# Neural-network predictions for known or invented materials (not simulated directly)

| Crystal | Space group | Case | Functional | Remark | Result |
|---|---|---|---|---|---|
| SrPd2GaAs | P4/nmm | - | ML-DFT (r2SCAN) | - | estimated energy gap 0.00 eV |
| Li2TaSbO6 | R-3 | (10-10) surface | ML-DFT (r2SCAN) | - | VBM depth below vacuum 6.58 eV |
| P4/nmm SrTiN2(001) on Pm-3m BaSnO3(100), fit 2 | - | - | ML-r²SCAN+rVV10 with HSE06 band edges | - | E_v(SrTiN2) - E_v(BaSnO3) 1.79 eV |
| Er4Mg6S7O17 | I-42m | - | ML-DFT (r2SCAN) | - | hole effective mass 3.8 m_e |
| ZnSe(110)/Pd5In3 interface | - | - | ML-r²SCAN with HSE06 band edges | this method failed a lab check | Φ_Bn 1.07 eV |
| La4Pt2Ag5 | P2/m | neutral Pt-site vacancy, in the platinum-rich limit | ML-DFT (r2SCAN) | - | formation enthalpy 2.30 eV |
| L10 MnPt(001)/tetragonal SnF4(001) | - | - | ML-r²SCAN+rVV10 | this method failed a lab check | work of separation per unit area 1.19 J m⁻² |
| amorphous Si70Al23Zr7 oxide | - | - | ML-r²SCAN with HSE06's shift | a learned potential made the glass; this method failed a lab check | estimated E_Tauc 5.93 eV |
| SrSbF5 | Pbcm | (100) surface, from the bulk band edges | ML-DFT (r2SCAN) | - | VBM depth below vacuum 7.44 eV |
| BaTaF7 | Pa-3 | W dopant on a Ta site | ML-hybrid DFT (HSE06) | further charges may be stable | donor level (0/+1) above E_v 4.77 eV |
| amorphous Sb45Sn30Mg25 oxide | - | - | ML-r²SCAN+rVV10 | a learned potential made the glass | elastic modulus (E) 112 GPa |
| rubidium scandium double tungstate (RbScW2O8) | P2/c | - | ML-DFT (r2SCAN) | - | total (electronic + ionic) dielectric constant 13.7 |
| Y4Nb3P6H9O33 | C2 | at 300 K | ML-DFT (r2SCAN) | - | isotopically pure lattice thermal conductivity 2.24 W/mK |
| AuGeP | C2 | - | ML-DFT (r2SCAN) | - | total (electronic + ionic) dielectric constant 22.8 |
| a-GaO1.09N0.27 on 4H-SiC | - | - | ML-r²SCAN with hybrid band edges | a learned potential made the glass; this method failed a lab check | E_c(Ga1O1.09N0.27) - E_c(4H-SiC) -1.21 eV |
| a-Bi–Nb–O (19.5 at.% Bi, 14.7 at.% Nb and 65.9 at.% O) | - | - | ML-r²SCAN+rVV10 | a learned potential made the glass | mass per unit volume 6.86 g/cc |